Surrogate-model predictions

Formula & Case & Functional & Migration barrier [eV] \\
\hline
tetragonal zirconia & vanadium interstitial migration, +3 charge state & ML-estimated DFT (r2SCAN) & 2.07 \\